Machine-learning estimates, not calculations

m-HfO2, 1NN complex of Lu substituting for Hf with Re at a site normally held by Hf by ML-estimated HSE06 (remark: shallow levels aren't counted) -> 0/-1 charge-state transition energy above the VBM 3.96 eV